Formula & Method & Areal energy density of the interface [J/m^2] \\
\hline
V3B2 on AlAs(110) & ML-r2SCAN & 1.76 \\